Estimates, from a fitted model

Columns: ML-estimated highest optical phonon frequency [cm-1]; ML-estimated enthalpy of formation from the elements [eV/atom]; ML-estimated mean atomic volume [Å³]; ML-estimated bulk modulus [gigapascals]
NiCaO2: 570, -2.2, 11.5, 121
IrKNO: 920, -0.57, 16.1, 83
RuZnY: 250, -0.38, 18.6, 110
CsRhC2 (P42/mmc): 1800, 0.07, 25, 34.8
C10H8FeTe6O2: 3000, 0.03, 16.7, 12.2
Co4Si2H2O9: 2100, -1.9, 10.5, 101
Al0.06I0.94: 310, -0.20, 45, 8.7
KCrSi2O6: 1100, -2.8, 11.9, 105